# ML estimates for materials that may not exist (not first-principles results)

[ML-r2SCAN+rVV10] P6_3/mmc Mg(10-10) deposited on Cccm SrGa2Te4(010) (remark: this method failed a lab check): work of separation = 0.55 J/m²
[ML-DFT-r2SCAN] Ni3Si/AlGaSb2(001) Schottky junction: interface energy = 1.01 J/m²